Values estimated by a neural network for possibly hypothetical materials (not calculations)

Task: estimate the ML-r2SCAN meta-GGA result for Sc2FeAlC [P4/mmm].
Answer: TD derived from the average phonon frequency 551 K

Task: estimate the ML-r2SCAN meta-GGA result for Pd(BF4)F [P4/n].
Answer: TD derived from the average phonon frequency 757 K

Task: estimate the ML-r²SCAN+rVV10 result for LiBiGeS4 [P4/nnc].
Answer: TD derived from the average phonon frequency 404 K

Task: estimate the ML-r²SCAN+rVV10 result for ZnSnSbP [I212121].
Answer: TD derived from the average phonon frequency 323 K

Q: What does ML-r2SCAN meta-GGA give for SbO(PO4) [P4/n]?
A: The TD derived from the average phonon frequency is 964 K.

Task: estimate the ML-r2SCAN meta-GGA result for Ga8Sb8Te7O [Pbca].
Answer: TD derived from the average phonon frequency 270 K

Task: estimate the ML-r²SCAN+U result for SrCo2Ga(PO4)3 [P-1].
Answer: TD derived from the average phonon frequency 902 K

Q: What does ML-r2SCAN meta-GGA give for Co6Ni4IrRh2 [Pmma]?
A: The TD derived from the average phonon frequency is 368 K.